Surrogate-model predictions for possibly hypothetical materials (not first-principles results).

| formula | space group | method | ε″ (interband, 0.75 eV) |
|---|---|---|---|
| BaCu₅Mo₅As₂W₂ | P4/mmm | ML-r2SCAN meta-GGA | 30.3 |
| ThAlSi₂ | P6̄m2 | ML-r2SCAN meta-GGA | 36.5 |
| BaPt₂Ga₂ | Fddd | ML-r2SCAN meta-GGA | 45.7 |
| Ba₃Ga₂Ag₂Pt₄Rh₂ | R3̄m | ML-r2SCAN meta-GGA | 33.3 |
| LiV2C3Se3 | C2/c | ML-r2SCAN+rVV10 | 9.1 |
| Hf₂W₂AlC₃ | P6₃/mmc | ML-r2SCAN meta-GGA | 27.5 |
| AgZn₃ | Pmmn | ML-r2SCAN meta-GGA | 17.3 |
| Mg2RhIrBe4 | Amm2 | ML-r2SCAN meta-GGA | 33.1 |
| Ca4Y3ScPd8Pt8 | Pmmn | ML-r2SCAN meta-GGA | 35.4 |
| Sc₆SnSb₂S₃ | C2/m | ML-r2SCAN meta-GGA | 15.7 |
| Pd₆Si₂B | P6̄2m | ML-r2SCAN meta-GGA | 20.9 |
| Sc₃Rh₂Sn | P4/mmm | ML-r2SCAN meta-GGA | 44.1 |